Estimated by a model fitted to DFT

Q: What does ML-r2SCAN+rVV10 give for the Nb(100)/ZrSi₂(021) interface?
A: The interface separation energy is 3.99 J/m^2.

Task: estimate the ML-r2SCAN+rVV10 result for P63/mmc Zn(0001) on Pm-3n Nb3Te(110).
Answer: interface separation energy 3.67 J/m^2

Q: What does ML-r2SCAN+rVV10 give for the TaTe₄(100)/CoAl(111) interface?
A: The interface separation energy is 2.27 J/m^2.

Task: estimate the ML-r2SCAN+rVV10 result for the LaH₂(111)/4H SiC(0001)A interface (remark: this method failed a lab check: work of separation).
Answer: interface separation energy 2.5 J/m^2

Q: What does ML-r2SCAN+rVV10 give for the Ag₂GeO₃(011)/Na₂PtO₂(011) interface?
A: The interface separation energy is 1.31 J/m^2.

Q: What does ML-r2SCAN+rVV10 give for the PbTe(111)/Pb₂OClF(111) interface?
A: The interface separation energy is 0.34 J/m^2.

Task: estimate the ML-r2SCAN+rVV10 result for the ZrTe(101̄0)/CoSn₂(101) interface.
Answer: interface separation energy 0.46 J/m^2

Q: What does ML-r2SCAN+rVV10 give for Ce(111) on BaO(110) (rock salt structure) (remark: this method failed a lab check: a work of adhesion's change between two substrates)?
A: The work of interfacial separation per unit area is 1.67 J/m^2.

Q: What does ML-r2SCAN+rVV10 give for the LaCuO₃(011̄2)/MgIn₂S₄(100) interface (remark: this method failed a lab check: work of separation)?
A: The interface separation energy is 0.81 J/m^2.

Q: What does ML-r2SCAN+rVV10 give for Ca(001) on NiSi(111) (MnP structure) (remark: this method has passed no lab check, and failed one on pairs that react)?
A: The work of interfacial separation per unit area is 2.35 J/m^2.

Task: estimate the ML-r2SCAN+rVV10 result for the InPO₄(011)/rhombohedral Ga₂O₃(011̄2) interface.
Answer: interface separation energy 1.32 J/m^2

Q: What does ML-r2SCAN+rVV10 give for the TiH₂(101)/TiTc(100) interface?
A: The interface separation energy is 3.66 J/m^2.